Machine-learning estimates, not calculations

HfZrO4 (Pc), Ta migration by the interstitial mechanism, ordered ferroelectric, charge +5 / estimated r2SCAN meta-GGA / migration barrier 2.46 eV
2H-WSe₂ (P6₃/mmc, no. 194), complex formed by a substitutional fluorine impurity at the selenium site and a substitutional lanthanum impurity at the tungsten site / estimated HSE06 hybrid DFT / binding energy (positive if they attract) (F_Se(+1) + La_W(-1) → F_Se–La_W(0)) 1.76 eV